## amorphous Si53Ta39Hf8 oxynitride with 50% N
ML-r²SCAN+rVV10 results
remark: a learned potential made the glass
density (d): 6.07 g/cm³

## Ca4As2Se(01-18) slab [R-3m], from the bulk band edges
ML-r²SCAN+rVV10 results
ionization energy: 3.83 eV

## Se2PbO4 [Immm]
ML-r²SCAN+U results
estimated bandgap: 2.68 eV

## PbSrF6 [Fm-3m]
ML-r2SCAN results
effective mass of electrons: 1.00 m0